Surrogate-model predictions

According to ML-estimated r2SCAN+rVV10, TiC (100) (Fm-3m)/TeO3 (12-32) (R-3c) (remark: this method failed a lab check: work of separation) has a work of separation of 2.66 J/m². According to ML-estimated r2SCAN+rVV10, Ti8C5 (01-12) (R-3m)/CaSe (100) (Fm-3m) (remark: this method failed a lab check: work of separation) has a work of separation of 0.97 J/m². At the ML-estimated r2SCAN+rVV10 level, Pm-3n Nb3Te(100) on P6/mmm LaZn5(10-10) shows a work of separation of 2.93 J/m². According to ML-estimated r2SCAN+rVV10, a CuPd (110) coating on B-terminated ReB2 (0001) (remark: this method has passed no lab check, and failed one on pairs that react) has a work of separation of 2.99 J/m². At the ML-estimated r2SCAN+rVV10 level, Ir (111) (Fm-3m)/TaNi3 (010) (Pmmn) shows a work of separation of 5.38 J/m². According to ML-estimated r2SCAN+rVV10, Pm-3n Mo3Ga(110) on Pnma LaYO3(100) (remark: this method failed a lab check: work of separation) has a work of separation of 2.09 J/m². According to ML-estimated r2SCAN+rVV10, TiRu (110) (Pm-3m)/RbHoSe2 (10-14) (R-3m) (remark: this method failed a lab check: work of separation) has a work of separation of 1.43 J/m². At the ML-estimated r2SCAN+rVV10 level, a Cd (0001) coating on ZnTiO3 (10−14) (remark: this method failed a lab check: a work of adhesion's change between two substrates) shows a work of separation of 0.6 J/m². According to ML-estimated r2SCAN+rVV10, a Tl (0001) coating on HfSiO4 (100) (remark: this method failed a lab check: a work of adhesion's change between two substrates) has a work of separation of 0.49 J/m². According to ML-estimated r2SCAN+rVV10, P63/mmc Os(0001) on P63/mmc ScTe(10-11) has a work of separation of 3.23 J/m². According to ML-estimated r2SCAN+rVV10, a Hf (0001) coating on ZrSiO4 (101) (remark: this method failed a lab check: a work of adhesion's change between two substrates) has a work of separation of 1.99 J/m². According to ML-estimated r2SCAN+rVV10, LaMg (100) (Pm-3m)/LaSeF (10-12) (P63/mmc) (remark: this method failed a lab check: work of separation) has a work of separation of 1.4 J/m². According to ML-estimated r2SCAN+rVV10, C2/m TiO(20-1) on F-43m CdSe(100) (remark: this method failed a lab check: work of separation) has a work of separation of 1.47 J/m². At the ML-estimated r2SCAN+rVV10 level, a V (110) coating on ZnO (10−10) (remark: this method failed a lab check: a work of adhesion's change between two substrates) shows a work of separation of 2.7 J/m². At the ML-estimated r2SCAN+rVV10 level, AcH2 (111) (Fm-3m)/MgO (100) (Fm-3m) (remark: this method failed a lab check: work of separation) shows a work of separation of 0.39 J/m². At the ML-estimated r2SCAN+rVV10 level, P63/mmc Ti2AlC(0001) on Fddd Ag2SO4(011) (remark: this method failed a lab check: work of separation) shows a work of separation of 3.05 J/m².